Estimates for ideal, clean interfaces

Compound & Method & Remark & Result \\
\hline
cubic Pd$_3$Sn(100)/cubic Ir(111) & surrogate r2SCAN+rVV10 & - & work per unit area to separate the interface into two free surfaces 4.14 J m⁻² \\
α-CdP$_2$(100)/antiperovskite Sr$_3$BiN(100) & surrogate r2SCAN+rVV10 & - & work per unit area to separate the interface into two free surfaces 1.17 J m⁻² \\
cubic Cu$_3$Au(100)/fcc Rh(100) & surrogate r2SCAN+rVV10 & - & work per unit area to separate the interface into two free surfaces 5.04 J m⁻² \\
anti-ThCr2Si2-type Gd$_2$BiO$_2$(001)/tetragonal Nb$_5$Ge$_3$(110) & surrogate r2SCAN+rVV10 & - & work per unit area to separate the interface into two free surfaces 2.89 J m⁻² \\
hexagonal LiPd(0001)/cubic Ca(111) & surrogate r2SCAN+rVV10 & - & work per unit area to separate the interface into two free surfaces 2.8 J m⁻² \\
Pm-3m ZrRh3(111) on I4/mcm CuAl2(101) & surrogate r2SCAN+rVV10 & - & work per unit area to separate the interface into two free surfaces 4.07 J m⁻² \\
orthorhombic Nb$_2$B$_3$(010)/cubic RbCaF$_3$(110) & surrogate r2SCAN+rVV10 & this method failed a lab check: work of separation & work per unit area to separate the interface into two free surfaces 0.83 J m⁻² \\
cubic TaC(100)/tetragonal Rb$_2$CaH$_4$(001) & surrogate r2SCAN+rVV10 & this method failed a lab check: work of separation & work per unit area to separate the interface into two free surfaces 0.52 J m⁻² \\
orthorhombic CrB(111)/cubic ScPt$_3$(100) & surrogate r2SCAN+rVV10 & - & work per unit area to separate the interface into two free surfaces 4.09 J m⁻² \\
A15 Nb$_3$Au(100)/ZrSi2-type HfGe$_2$(010) & surrogate r2SCAN+rVV10 & - & work per unit area to separate the interface into two free surfaces 3.94 J m⁻² \\
orthorhombic V$_6$Si$_5$(010)/fcc Co(100) & surrogate r2SCAN+rVV10 & - & work per unit area to separate the interface into two free surfaces 4.95 J m⁻² \\
Li(110) deposited on LiYF$_4$(112) & surrogate r2SCAN+rVV10 & this method failed a lab check: a work of adhesion's change between two substrates & reversible work per unit area to separate the interface into two free surfaces 0.77 J m⁻² \\
tetragonal Zr$_5$Te$_4$(100)/cubic CaF$_2$(110) & surrogate r2SCAN+rVV10 & this method failed a lab check: work of separation & work per unit area to separate the interface into two free surfaces 0.56 J m⁻² \\
P-6m2 TaN(11-20) on Pm-3m ScPd3(110) & surrogate r2SCAN+rVV10 & - & work per unit area to separate the interface into two free surfaces 3.6 J m⁻² \\
rhombohedral Bi(0001)/zinc-blende BeTe(111)A & surrogate r2SCAN+rVV10 & this method failed a lab check: work of separation & work per unit area to separate the interface into two free surfaces 0.37 J m⁻² \\
Pb(001) on SnO(001) (litharge structure) & surrogate r2SCAN+rVV10 & this method failed a lab check: a work of adhesion's change between two substrates & reversible work per unit area to separate the interface into two free surfaces 0.32 J m⁻² \\